Estimates from a network trained on simulations for materials that may not exist (not calculations):

monoclinic Ba₁₆V₃Zn₂N₆ (C2/m, No. 12), (1 1 1̄) slab | ML-r²SCAN+rVV10 | electron work function: 2.5 eV